Estimates, from a fitted model

Columns: ML-estimated energy of formation [eV atom⁻¹]; ML-estimated elastic modulus E [GPa]; ML-estimated melting point [K]; ML-estimated shear modulus [GPa]
Na₂GdTeH₃ | -0.78 58 1078 24.9
AsNO | -0.47 67 846 27.7
Cs₄CdF₆ | -2.79 29 971 11.2
Tl2PdI6 | -0.40 16 576 6.0
AlC₃ | 0.22 180 1574 73
Ho₀.₇₅La₀.₂₅Tl | -0.49 55 1495 19.9
TiNi2Ge | -0.57 130 1661 47.6
Sn2SeI2 | -0.43 29 755 11.7
YS₂ | -2.00 110 1764 42.2
matlockite-type BrCeO | -3.29 78 1790 30.7
Zr0.25Ti0.75H1.5 | -0.48 150 1442 58
Pr3Y2H5O5 | -2.44 140 1872 56
Co₂AuGa | -0.12 150 1275 56
AgHg₂IBr₂ | -0.43 20 548 7.4
Rb₂NaNdCl₆ | -2.43 26 1017 10.2
Sb₅GeSe₅ | -0.24 52 828 20.8
NiPt₃ | -0.05 230 1765 84
Na6Fe4SiTe3O16 | -1.81 68 1084 26.5
Cu₄Si₃ | -0.05 150 997 56
Na₂Zr₂SiO₇ | -3.24 150 1783 58
SrH₄Se₂Cl₂ | -0.98 24 536 9.3
Ag₀.₀₉₂Cu₀.₈₂₈Co₂.₀₇S₄ | -0.50 110 1265 40.8
MnCu [No. 225] | -0.02 130 1334 48.6
LuRh3 | -0.56 210 1992 76